{"compound": "In(SiO3)(OH)", "space_group": "P-1", "system": "Zr on In's site, in the growth that favours it most", "method": "ML-r2SCAN with HSE06 band edges", "remark": "further charges may be stable", "ΔH_f (E_F = E_VBM + E_g/2) [eV]": 0.1}
{"compound": "PrY2ScS6", "space_group": "P4", "method": "ML-DFT-r2SCAN", "m_h* [m_0]": 0.8}